Estimates, from a fitted model

Columns: ML-estimated bulk modulus K [GPa]; ML-estimated Debye characteristic temperature [K]; ML-estimated melting point [K]; ML-estimated thermal conductivity κ [W/(cm K)]
MnPdO2 is 153 390 1769 0.37
V0.74Cr0.26 (Im-3m) is 174 410 1981 0.40
YAgSi<sub>3</sub> is 96 400 1320 0.20
Rb<sub>4</sub>Co<sub>3</sub>O<sub>6</sub> is 43.0 240 1204 0.025
BaMnH<sub>9</sub> is 27.2 350 699 0.022
Mn5Si0.42P0.58B2 is 167 580 1675 0.09
Se<sub>2</sub>O<sub>5</sub>F<sub>2</sub> is 15.1 210 306 0.021
BaEuPt<sub>3</sub>Se<sub>5</sub> is 60 170 1378 0.009
K<sub>0.8</sub>Na<sub>1.2</sub>MgC<sub>2</sub>O<sub>6</sub> is 59 490 1054 0.024
LiLa<sub>2</sub>NbO<sub>6</sub> is 99 400 2043 0.022
Ca<sub>0.97</sub>Ti<sub>0.52</sub>Si<sub>0.6</sub>Ge<sub>0.9</sub>O<sub>5</sub> is 118 520 1514 0.021
Ga<sub>2</sub>Rh is 144 360 1217 0.22
trigonal Cs3LuP2O8 (P-3, #147) is 46.3 280 1533 0.013
Mn<sub>3</sub>NdCuRh<sub>3</sub>Si<sub>4</sub> is 149 400 1661 0.068
Fe<sub>0.09</sub>Pt<sub>0.91</sub> is 272 250 1749 0.33
PtBr<sub>0.4</sub>I<sub>3.6</sub> is 19.0 120 621 0.008
ZnInS is 43.2 230 974 0.047
CdVP is 96 320 1396 0.040
rhombohedral YH<sub>3</sub>C<sub>3</sub>S<sub>6</sub> (R3m) is 15.5 240 588 0.016
Nd<sub>2</sub>Cd<sub>2</sub>O<sub>5</sub> is 125 330 1841 0.022
MgH<sub>2</sub>SeO<sub>5</sub> is 47.9 440 836 0.027
cubic InP<sub>0.9</sub>Sb<sub>0.1</sub> (F-43m) is 66 290 1183 0.15
Na<sub>0.54</sub>Ca<sub>0.33</sub>Mg<sub>0.46</sub>Ti<sub>0.67</sub>Si<sub>2</sub>O<sub>6</sub> is 115 640 1565 0.030
TlNdS<sub>2</sub> is 44.1 200 1533 0.012
orthorhombic Zr<sub>3</sub>N<sub>2</sub> (Immm) is 190 470 2628 0.22
BaNiAsF is 64 260 1374 0.035
Co(AuCl4)2 (C2/c) is 14.3 150 465 0.012
Ni6BaO11 is 111 420 1550 0.040
hexagonal Ta<sub>3</sub>S<sub>4</sub> (P6<sub>3</sub>/m) is 108 290 1857 0.034
YZn4 is 79 330 1210 0.27
VSb<sub>6</sub>Ru<sub>4</sub> is 128 280 1389 0.032
Li<sub>2</sub>Te<sub>4</sub>O<sub>9</sub> is 38.1 260 929 0.016